crystal; theory; remark; result
amorphous La0.6Ta0.4O1.16N0.5 on GaN; ML-r2SCAN with hybrid band edges; "a learned potential made the glass; this method failed a lab check"; conduction band offset (CBO, La0.6Ta0.4O1.16N0.5 relative to GaN) 1.24 eV
amorphous Sm0.6La0.4O1.8Sc0.2/4H-SiC insulator-semiconductor interface; ML-r2SCAN with hybrid band edges; "a learned potential made the glass; this method failed a lab check; 4f levels left out"; conduction band offset (CBO, Sm0.6La0.4O1.8Sc0.2 relative to 4H-SiC) 0.01 eV
amorphous Al0.6Ti0.4O1.7/InAlAs2 insulator-semiconductor interface; ML-r2SCAN with hybrid band edges; "a learned potential made the glass; this method failed a lab check"; conduction band offset (CBO, Al0.6Ti0.4O1.7 relative to InAlAs2) 0.98 eV
amorphous Sr0.6La0.4O1.2/4H-SiC insulator-semiconductor interface; ML-r2SCAN with hybrid band edges; "a learned potential made the glass; this method failed a lab check"; conduction band offset (CBO, Sr0.6La0.4O1.2 relative to 4H-SiC) -0.47 eV
amorphous Nb0.6Ge0.4O2.3 on GaSb; ML-r2SCAN with hybrid band edges; "a learned potential made the glass; this method failed a lab check"; conduction band offset (CBO, Nb0.6Ge0.4O2.3 relative to GaSb) 1.06 eV
amorphous La0.9Mg0.1O1.45/GaN insulator-semiconductor interface; ML-r2SCAN with hybrid band edges; "a learned potential made the glass; this method failed a lab check"; conduction band offset (CBO, La0.9Mg0.1O1.45 relative to GaN) 1.71 eV
amorphous Ho0.7Ga0.3O1.5/1L WS2 insulator-semiconductor interface; ML-r2SCAN with hybrid band edges; "a learned potential made the glass; this method failed a lab check; 4f levels left out"; conduction band offset (CBO, Ho0.7Ga0.3O1.5 relative to WS2) 2.34 eV
amorphous Si0.7La0.3O1.35N0.34/GaN insulator-semiconductor interface; ML-r2SCAN with hybrid band edges; "a learned potential made the glass; this method failed a lab check"; conduction band offset (CBO, Si0.7La0.3O1.35N0.34 relative to GaN) 2.79 eV
amorphous Al0.8Ho0.2O1.5/1L MoTe2 insulator-semiconductor interface; ML-r2SCAN with hybrid band edges; "a learned potential made the glass; this method failed a lab check; 4f levels left out"; conduction band offset (CBO, Al0.8Ho0.2O1.5 relative to MoTe2) 1.84 eV
amorphous Pr0.9Ti0.1O0.94N0.4/Si insulator-semiconductor interface; ML-r2SCAN with hybrid band edges; "a learned potential made the glass; this method failed a lab check; 4f levels left out"; conduction band offset (CBO, Pr0.9Ti0.1O0.94N0.4 relative to Si) 0.93 eV
amorphous Ho0.9Ta0.1O1.6 on Ge; ML-r2SCAN with hybrid band edges; "a learned potential made the glass; this method failed a lab check; 4f levels left out"; conduction band offset (CBO, Ho0.9Ta0.1O1.6 relative to Ge) 2.61 eV
amorphous Y0.8Sc0.2O1.5/GaAs insulator-semiconductor interface; ML-r2SCAN with hybrid band edges; "a learned potential made the glass; this method failed a lab check"; conduction band offset (CBO, Y0.8Sc0.2O1.5 relative to GaAs) 1.82 eV
amorphous Si0.9Mg0.1O1.9/Ge insulator-semiconductor interface; ML-r2SCAN with hybrid band edges; "a learned potential made the glass; this method failed a lab check"; conduction band offset (CBO, Si0.9Mg0.1O1.9 relative to Ge) 4.27 eV
amorphous Zr0.8Sr0.2O1.1N0.47/GaN insulator-semiconductor interface; ML-r2SCAN with hybrid band edges; "a learned potential made the glass; this method failed a lab check"; conduction band offset (CBO, Zr0.8Sr0.2O1.1N0.47 relative to GaN) 1.13 eV
amorphous Al0.8In0.2O0.33N0.78/GaN insulator-semiconductor interface; ML-r2SCAN with hybrid band edges; "a learned potential made the glass; this method failed a lab check"; conduction band offset (CBO, Al0.8In0.2O0.33N0.78 relative to GaN) 0.12 eV
amorphous Zn0.6Y0.4O0.73N0.31/GaN insulator-semiconductor interface; ML-r2SCAN with hybrid band edges; "a learned potential made the glass; this method failed a lab check"; conduction band offset (CBO, Zn0.6Y0.4O0.73N0.31 relative to GaN) -0.07 eV
amorphous Y0.8Si0.2O0.97N0.42/4H-SiC insulator-semiconductor interface; ML-r2SCAN with hybrid band edges; "a learned potential made the glass; this method failed a lab check"; conduction band offset (CBO, Y0.8Si0.2O0.97N0.42 relative to 4H-SiC) 0.32 eV
amorphous Ga0.6Y0.4O1.29P0.14/Ge insulator-semiconductor interface; ML-r2SCAN with hybrid band edges; "a learned potential made the glass; this method failed a lab check"; conduction band offset (CBO, Ga0.6Y0.4O1.29P0.14 relative to Ge) 1.65 eV
amorphous Sm0.9Hf0.1O1.55 on GaN; ML-r2SCAN with hybrid band edges; "a learned potential made the glass; this method failed a lab check; 4f levels left out"; conduction band offset (CBO, Sm0.9Hf0.1O1.55 relative to GaN) 1.30 eV
amorphous Si0.8Y0.2O1.63N0.18/GaSb insulator-semiconductor interface; ML-r2SCAN with hybrid band edges; "a learned potential made the glass; this method failed a lab check"; conduction band offset (CBO, Si0.8Y0.2O1.63N0.18 relative to GaSb) 3.29 eV
amorphous HfZrO4/InAs insulator-semiconductor interface; ML-r2SCAN with hybrid band edges; "a learned potential made the glass; this method failed a lab check"; conduction band offset (CBO, HfZrO4 relative to InAs) 3.10 eV
amorphous B0.7Dy0.3O1.5/GaAs insulator-semiconductor interface; ML-r2SCAN with hybrid band edges; "a learned potential made the glass; this method failed a lab check; 4f levels left out"; conduction band offset (CBO, B0.7Dy0.3O1.5 relative to GaAs) 3.23 eV
amorphous Ti0.8Er0.2O1.9/GaN insulator-semiconductor interface; ML-r2SCAN with hybrid band edges; "a learned potential made the glass; this method failed a lab check; 4f levels left out"; conduction band offset (CBO, Ti0.8Er0.2O1.9 relative to GaN) 0.72 eV
amorphous La0.9Lu0.1O1.5/GaN insulator-semiconductor interface; ML-r2SCAN with hybrid band edges; "a learned potential made the glass; this method failed a lab check"; conduction band offset (CBO, La0.9Lu0.1O1.5 relative to GaN) 1.65 eV